Crystal  Theory  Remark  Material density [g/cm^3]
amorphous 63SiO2–20.5B2O3–16.4Y2O3 (mol%)  ML-r²SCAN+rVV10  a learned potential made the glass  3.0
amorphous Ta41Al35Zr24 oxynitride with 47% N  ML-r²SCAN+rVV10  a learned potential made the glass  6.7
amorphous Ge45Ti35Ta12La8 oxide  ML-r²SCAN+rVV10  a learned potential made the glass  4.7
amorphous 58.8Al2O3–24.6HfO2–11.4Ga2O3–5.3La2O3 (mol%)  ML-r²SCAN+rVV10  a learned potential made the glass  4.8
Fe44B20Co26C10 metallic glass  ML-DFT-r2SCAN  a learned potential made the glass  7.5
amorphous In50Si28Nb15Ge7 oxide  ML-r²SCAN+rVV10  a learned potential made the glass  5.1
a-Ge28Sb17Si15Se40  ML-r²SCAN+rVV10  a learned potential made the glass  4.5
amorphous 77.7ZnO–15.5HfO2–3.6In2O3–3.1SiO2 (mol%)  ML-r²SCAN+rVV10  a learned potential made the glass  6.4